Formula & Symmetry & System & Method & Result \\
\hline
Mg$_{2}$Sc$_{2}$Mn$_{3}$TePbO$_{14}$ & P3m1, No. 156 & - & ML-r2SCAN+U & electron effective mass along [001] 4.4 m_0 \\
HgZn$_{2}$Te$_{3}$ & Cc, No. 9 & - & ML-r2SCAN shifted to the HSE06 gap & refractive index in the long-wavelength limit 2.93 \\
LaVSe$_{4}$ & P$\bar{1}$, No. 2 & temp. 300 K & ML-r2SCAN meta-GGA & lattice thermal conductivity κ$_{L}$ for 100 nm grains 0.73 W/(m K) \\
Mg$_{4}$Ag$_{2}$Ga$_{5}$ & P2/m, No. 10 & - & ML-r2SCAN meta-GGA & absorptive part of the interband relative permittivity at 5 eV 2.31 \\
AuAs$_{2}$O$_{6}$ & Ibam, No. 72 & - & ML-r2SCAN+U & electron density-of-states effective mass 6.0 m_0 \\
C2H6MnO6S & Fddd & - & ML-r2SCAN+U shifted to the HSE06 gap & direct absorption onset at α = 1 μm⁻¹ 6.36 eV \\
LaRuB & P4/nmm & - & ML-r2SCAN meta-GGA & absorptive part of the interband relative permittivity at 1.5 eV 16.3 \\
Na3Mg2SbO6 & C2/m & - & ML-r2SCAN+SOC & α (VB spin splitting) 0.0000 eV Å \\
Y$_{3}$Mg$_{2}$In$_{9}$ & Immm, No. 71 & - & ML-r2SCAN meta-GGA & ρλ product along the least favorable axis 28.5 ×10⁻¹⁶ Ω m² \\
Yb$_{2}$MnGaSbPt & P$\bar{6}$2m, No. 189 & - & ML-r2SCAN meta-GGA & Poisson's ratio σ 0.278 \\
AlP/GaAsSb (Sb fraction 0.9375) interface (substrate: GaAs(001)) & - & - & ML-HSE06+SOC & estimated energy gap of GaAs$_{0.0625}$Sb$_{0.9375}$ 0.577 eV \\
AgMn(CO$_{3}$)$_{2}$ & P$\bar{1}$, No. 2 & - & ML-r2SCAN+U & E(next same-spin CB) − E(lowest CB) 2.04 eV \\
Ni$_{2}$Au$_{9}$Mn & C2/c, No. 15 & - & ML-r2SCAN meta-GGA & 650 nm reflectance 64.0 % \\
Y$_{3}$Mg$_{2}$Tl & P$\bar{3}$m1, No. 164 & - & ML-r2SCAN meta-GGA & volume 27.2 Å³ per atom \\
Sr$_{2}$WC$_{2}$ & P4$_{2}$/mnm, No. 136 & - & ML-r2SCAN meta-GGA & total solar absorptance of an opaque surface 59.8 % \\
TmScBi$_{2}$Te$_{6}$ & R3m, No. 160 & - & ML-r2SCAN+rVV10 & vibrational free energy F$_{vib}$ at T = 600 K -243 meV per atom \\
Ca$_{4}$Mg$_{8}$Ge$_{3}$N$_{12}$ & P$\bar{1}$, No. 2 & - & ML-r2SCAN meta-GGA & largest phonon band gap 11 1/cm \\
BaSrMg4ScNiAu2 & P3m1 & - & ML-r2SCAN meta-GGA & elastic modulus c$_{33}$ 51 GPa \\
Ca$_{2}$ZrTiSi$_{2}$O$_{10}$ & P$\bar{1}$, No. 2 & - & ML-r2SCAN shifted to the HSE06 gap & estimated optical absorption onset relative to E$_{g}$ 0.106 eV \\
C$_{16}$H$_{17}$NO$_{4}$ & P2$_{1}$, No. 4 & - & ML-r2SCAN meta-GGA & r2SCAN band gap without spin-orbit coupling 3.63 eV \\
Ra$_{2}$SiS$_{8}$O$_{28}$ & P2$_{1}$/c, No. 14 & - & ML-r2SCAN meta-GGA & energy separation to the next conduction band 0.46 eV \\
AgB$_{3}$O$_{5}$ & P$\bar{6}$2c, No. 190 & - & ML-r2SCAN shifted to the HSE06 gap & n(589 nm) 1.73 \\
Cu2Ga2SSe3 & C2 & (110) surface, from the bulk band edges & ML-HSE06 hybrid DFT & electron affinity χ 4.13 eV \\
LaRhF$_{7}$ & P2$_{1}$/c, No. 14 & - & ML-r2SCAN meta-GGA & volume 15.0 Å³ per atom \\
CaLaPd$_{5}$P$_{2}$ & P4/mmm, No. 123 & - & ML-r2SCAN meta-GGA & absorptive part of the interband relative permittivity at 0.75 eV 34.8 \\
Sr$_{4}$Bi$_{3}$O$_{10}$ & I4/mmm, No. 139 & - & ML-r2SCAN meta-GGA & L* value 38.2 \\
CaSnP$_{2}$ & I$\bar{4}$2d, No. 122 & - & ML-r2SCAN+rVV10 and r2SCAN & maximum longitudinal g coefficient 213 mV m/N \\
ScIn$_{2}$AsO$_{6}$ & R3, No. 146 & - & ML-r2SCAN+U & effective hole mass along the crystallographic c axis 3.3 m_0 \\
Mn4Rh4Al5 & I4/m & - & ML-r2SCAN meta-GGA & total magnetic moment per atom 0.001 μ_B/atom \\
AgAl$_{5}$Ga$_{2}$ & Cm, No. 8 & - & ML-r2SCAN meta-GGA & ρλ product along the least favorable axis 11.2 ×10⁻¹⁶ Ω m² \\
YCu$_{6}$Au$_{5}$ & C2/m, No. 12 & - & ML-r2SCAN meta-GGA & spectral width of the hyperbolic regime 0.000 eV \\
bcc Ta(110) on top of rhombohedral La$_{4}$Ti$_{3}$O$_{12}$(0001) & - & - & ML-r2SCAN+rVV10 & dipole potential step across the interface 2.94 eV \\